At the ML-r2SCAN meta-GGA level, tetragonal Au₄Co₄Th₂Ti₅ [P4/nmm, tetragonal] shows a bulk over shear modulus of 2.99.
At the ML-r2SCAN meta-GGA level, orthorhombic F₂HLi [Pnnm, orthorhombic] shows a bulk over shear modulus of 1.81.
According to ML-r²SCAN+rVV10, orthorhombic Ag₂BaHfS₄ [I222, orthorhombic] has a bulk over shear modulus of 3.13.
According to ML-r2SCAN meta-GGA, tetragonal Ag₂Cd₃Fe₂O₅S₂ [I4/mmm, tetragonal] has a bulk over shear modulus of 3.12.
According to ML-r2SCAN meta-GGA, Heusler GeMnRu₂ has a bulk over shear modulus of 1.86.
At the ML-r2SCAN meta-GGA level, BaN2GeSi [I4mm] shows a bulk over shear modulus of 1.63.
At the ML-r2SCAN meta-GGA level, tetragonal Ca₂Co₄Ni₆P₄Si₃ [P4̄m2, tetragonal] shows a bulk over shear modulus of 1.83.
According to ML-r2SCAN meta-GGA, hexagonal Ge₂Mg₃Pd₃Pt [P6̄2m, hexagonal] has a bulk over shear modulus of 2.88.
At the ML-r²SCAN+U level, Li2CoGeO4 [Pc] shows a bulk over shear modulus of 2.11.
According to ML-r2SCAN meta-GGA, HfTa3TiB4C2 [Immm] has a bulk over shear modulus of 1.32.
At the ML-r2SCAN meta-GGA level, hexagonal Al₃Bi₂Ir [P6₃/mmc, hexagonal] shows a bulk over shear modulus of 2.61.
At the ML-r2SCAN meta-GGA level, rhombohedral BiMg₂S₈Sc₃ [R3̄m, rhombohedral] shows a bulk over shear modulus of 2.64.